# Learned estimates of DFT results

When Mn3V6Cr6Se26 (space group C2/m, #12) is calculated with ML-r2SCAN+rVV10, the stiffness matrix element C13 is 34 GPa.